Machine-learning estimates for possibly hypothetical materials (not first-principles results).

ML-HSE06 + SOC gives the Al$_{0.0625}$Ga$_{0.9375}$As$_{0.75}$P$_{0.25}$–ZnTe heterointerface, (110) orientation, at the in-plane lattice constant of AlSb (remark: this method failed a lab check) an electron barrier from the first layer into the second of 1.44 eV.
ML-HSE06 + SOC predicts that InAs0.875Sb0.125/In0.5Al0.5As on GaSb(001) (remark: this method failed a lab check) has an electron barrier from the first layer into the second of 0.61 eV.
ML-HSE06 + SOC gives the In$_{0.125}$Ga$_{0.875}$As$_{0.25}$Sb$_{0.75}$–InP$_{1-x}$Sb$_x$ (x = 0.1875) heterointerface, (001) orientation, at the in-plane lattice constant of GaSb (remark: this method failed a lab check) an electron barrier from the first layer into the second of -0.16 eV.
ML-HSE06 + SOC predicts that the GaAs–In$_{0.125}$Al$_{0.875}$As$_{0.625}$P$_{0.375}$ heterointerface, (110) orientation, at the in-plane lattice constant of In$_{0.75}$Ga$_{0.25}$P (remark: this method failed a lab check) has an electron barrier from the first layer into the second of 0.40 eV.
ML-HSE06 + SOC predicts that the GaAs$_{1-x}$Sb$_x$ (x = 0.125)–GaP$_{1-x}$Sb$_x$ (x = 0.5) heterointerface, (110) orientation, at the in-plane lattice constant of InAs (remark: this method failed a lab check) has an electron barrier from the first layer into the second of 0.52 eV.
ML-HSE06 + SOC gives the In$_{0.625}$Al$_{0.375}$As$_{0.625}$Sb$_{0.375}$–Hg$_x$Mg$_{1-x}$Se (x = 0.25) heterointerface, (110) orientation, at the in-plane lattice constant of GaSb (remark: this method failed a lab check) an electron barrier from the first layer into the second of -0.08 eV.
ML-HSE06 + SOC predicts that In0.1875Al0.5625Ga0.25N/In0.125Al0.75Ga0.125N on Cd0.0625Zn0.9375O(0001) (remark: this method failed a lab check) has an electron barrier from the first layer into the second of 0.38 eV.
ML-HSE06 + SOC predicts that the AlAs$_{1-x}$Sb$_x$ (x = 0.875)–Al$_{0.125}$Ga$_{0.875}$As$_{0.3125}$Sb$_{0.6875}$ heterointerface, (110) orientation, at the in-plane lattice constant of InP (remark: this method failed a lab check) has an electron barrier from the first layer into the second of 0.00 eV.
ML-HSE06 + SOC gives MgS/Zn0.6875Mg0.3125Se on Ge(110) (remark: this method failed a lab check) an electron barrier from the first layer into the second of -0.49 eV.
ML-HSE06 + SOC gives the Si$_{1-x}$Ge$_x$ (x = 0.5)–AlP$_{1-x}$Sb$_x$ (x = 0.25) heterointerface, (110) orientation, at the in-plane lattice constant of Ge (remark: this method failed a lab check) an electron barrier from the first layer into the second of -0.05 eV.
ML-HSE06 + SOC gives Si0.0625Ge0.9375/Al0.3125Ga0.6875As on GaAs(001) (remark: this method failed a lab check) an electron barrier from the first layer into the second of 0.20 eV.
ML-HSE06 + SOC gives Zn0.3125Mg0.6875S0.0625Te0.9375/CdTe on CdSe0.5Te0.5(001) (remark: this method failed a lab check) an electron barrier from the first layer into the second of -0.72 eV.
ML-HSE06 + SOC predicts that the Zn$_x$Cd$_{1-x}$Se (x = 0.375)–In$_x$Al$_{1-x}$As (x = 0.0625) heterointerface, (110) orientation, at the in-plane lattice constant of GaAs$_{0.5}$P$_{0.5}$ (remark: this method failed a lab check) has an electron barrier from the first layer into the second of 0.45 eV.
ML-HSE06 + SOC predicts that the In$_x$Al$_{1-x}$P (x = 0.1875)–GaP heterointerface, (001) orientation, at the in-plane lattice constant of AlAs$_{0.5}$P$_{0.5}$ (remark: this method failed a lab check) has an electron barrier from the first layer into the second of 0.22 eV.
ML-HSE06 + SOC gives the In$_{0.8125}$Ga$_{0.1875}$As$_{0.5}$P$_{0.5}$–Zn$_{0.5}$Mg$_{0.5}$Se$_{0.5}$Te$_{0.5}$ heterointerface, (001) orientation, at the in-plane lattice constant of InP (remark: this method failed a lab check) an electron barrier from the first layer into the second of 0.99 eV.
ML-HSE06 + SOC predicts that the In$_x$Ga$_{1-x}$N (x = 0.0625)–Al$_x$Ga$_{1-x}$N (x = 0.5) heterointerface, (10$\bar{1}$0) orientation, at the in-plane lattice constant of ZnO (remark: this method failed a lab check) has an electron barrier from the first layer into the second of 0.62 eV.
ML-HSE06 + SOC gives the GaAs$_{0.1875}$P$_{0.75}$Sb$_{0.0625}$–Al$_x$Ga$_{1-x}$Sb (x = 0.5625) heterointerface, (110) orientation, at the in-plane lattice constant of GaSb (remark: this method failed a lab check) an electron barrier from the first layer into the second of 1.19 eV.
ML-HSE06 + SOC predicts that the GaAs$_{1-x}$Sb$_x$ (x = 0.8125)–AlAs$_{1-x}$Sb$_x$ (x = 0.625) heterointerface, (001) orientation, at the in-plane lattice constant of InP (remark: this method failed a lab check) has an electron barrier from the first layer into the second of 0.14 eV.
ML-HSE06 + SOC gives the Al$_x$Ga$_{1-x}$As (x = 0.25)–AlAs$_{1-x}$P$_x$ (x = 0.5) heterointerface, (001) orientation, at the in-plane lattice constant of Zn$_{0.3125}$Mg$_{0.6875}$S (remark: this method failed a lab check) an electron barrier from the first layer into the second of -0.41 eV.
ML-HSE06 + SOC predicts that the In$_x$Ga$_{1-x}$Sb (x = 0.1875)–In$_x$Al$_{1-x}$As (x = 0.8125) heterointerface, (001) orientation, at the in-plane lattice constant of In$_{0.3125}$Ga$_{0.6875}$P (remark: this method failed a lab check) has an electron barrier from the first layer into the second of -0.26 eV.
ML-HSE06 + SOC predicts that the AlAs$_{1-x}$Sb$_x$ (x = 0.75)–In$_{0.5}$Al$_{0.125}$Ga$_{0.375}$As heterointerface, (001) orientation, at the in-plane lattice constant of InAs$_{0.25}$P$_{0.75}$ (remark: this method failed a lab check) has an electron barrier from the first layer into the second of -0.86 eV.
ML-HSE06 + SOC gives InAs/In0.875Al0.125As0.5625P0.4375 on InP(001) (remark: this method failed a lab check) an electron barrier from the first layer into the second of 0.38 eV.
ML-HSE06 + SOC gives the Al$_x$Ga$_{1-x}$As (x = 0.5)–In$_x$Al$_{1-x}$As (x = 0.5) heterointerface, (001) orientation, at the in-plane lattice constant of InP (remark: this method failed a lab check) an electron barrier from the first layer into the second of -0.19 eV.
ML-HSE06 + SOC gives In0.0625Al0.125Ga0.8125As/Al0.3125Ga0.6875As on InP(001) (remark: this method failed a lab check) an electron barrier from the first layer into the second of 0.22 eV.
ML-HSE06 + SOC gives the Zn$_x$Cd$_{1-x}$Se (x = 0.1875)–Zn$_x$Mg$_{1-x}$Se (x = 0.375) heterointerface, (001) orientation, at the in-plane lattice constant of InP (remark: this method failed a lab check) an electron barrier from the first layer into the second of 0.94 eV.
ML-HSE06 + SOC gives the Al$_x$Ga$_{1-x}$As (x = 0.1875)–AlAs$_{1-x}$P$_x$ (x = 0.125) heterointerface, (001) orientation, at the in-plane lattice constant of GaAs (remark: this method failed a lab check) an electron barrier from the first layer into the second of -0.10 eV.
ML-HSE06 + SOC predicts that In0.5Ga0.5As0.4375P0.5625/AlAs0.875Sb0.125 on Ge(110) (remark: this method failed a lab check) has an electron barrier from the first layer into the second of 0.02 eV.
ML-HSE06 + SOC predicts that the GaSb–In$_x$Al$_{1-x}$As (x = 0.25) heterointerface, (001) orientation, at the in-plane lattice constant of InAs (remark: this method failed a lab check) has an electron barrier from the first layer into the second of -0.05 eV.
ML-HSE06 + SOC predicts that the Zn$_x$Cd$_{1-x}$Se (x = 0.875)–In$_x$Al$_{1-x}$P (x = 0.5) heterointerface, (001) orientation, at the in-plane lattice constant of GaAs (remark: this method failed a lab check) has an electron barrier from the first layer into the second of 0.22 eV.
ML-HSE06 + SOC gives the GaAs$_{1-x}$Sb$_x$ (x = 0.6875)–AlAs heterointerface, (001) orientation, at the in-plane lattice constant of AlP (remark: this method failed a lab check) an electron barrier from the first layer into the second of -0.18 eV.
ML-HSE06 + SOC gives In0.0625Ga0.9375P/Cd0.4375Mg0.5625S0.8125Se0.1875 on GaAs(001) (remark: this method failed a lab check) an electron barrier from the first layer into the second of -0.17 eV.
ML-HSE06 + SOC gives In0.125Ga0.875As/GaAs0.8125Sb0.1875 on GaAs(001) (remark: this method failed a lab check) an electron barrier from the first layer into the second of 0.14 eV.